Estimates for ideal, clean interfaces

Im-3m Nb(110)/Im-3m Mo(110) junction by ML-predicted r2SCAN+rVV10 → ideal work of separation (W_sep) 5.18 J/m^2
P4/mmm TaRu(110)/I4/mmm WSi2(101) junction by ML-predicted r2SCAN+rVV10 → ideal work of separation (W_sep) 4.26 J/m^2
F-43m InSb(100) on Fm-3m MgO(100) by ML-predicted r2SCAN+rVV10 → ideal work of separation (W_sep) 0.42 J/m^2
Pmmn Cu3Al(100) on I-42d MgGeP2(101) by ML-predicted r2SCAN+rVV10 (remark: this method failed a lab check: work of separation) → ideal work of separation (W_sep) 1.5 J/m^2
Mo-terminated SrMoO3(001) with a Rh(111) overlayer by ML-predicted r2SCAN+rVV10 (remark: this method has passed no lab check, and failed one on pairs that react) → separation work 2.81 J/m^2
Hf(0001) on NaF(110) (rock salt structure) by ML-predicted r2SCAN+rVV10 (remark: this method failed a lab check: a work of adhesion's change between two substrates) → separation work 0.93 J/m^2
Fd-3m SrPd2(100)/I41/amd Mg2NF(001) junction by ML-predicted r2SCAN+rVV10 (remark: this method failed a lab check: work of separation) → ideal work of separation (W_sep) 1.2 J/m^2
Fm-3m NbN(100)/Immm RbO(001) junction by ML-predicted r2SCAN+rVV10 (remark: this method failed a lab check: work of separation) → ideal work of separation (W_sep) 0.33 J/m^2